CaZn3O4 in Imm2 was studied in ML-DFT (r2SCAN), where its bulk elastic modulus equals 119 GPa.

Within ML-DFT (r2SCAN), Ga in the Cu matrix (T = 900 K) is found to have a free energy of grain boundary segregation of -0.22 eV.

Within ML-DFT (r2SCAN), tetragonal AlInZn2Zr2 in #87 is found to have a bulk elastic modulus of 109 GPa.

rhombohedral GaO6Ta2 in #148 was studied in ML-r2SCANh, where its total (electronic + ionic) dielectric constant equals 29.9.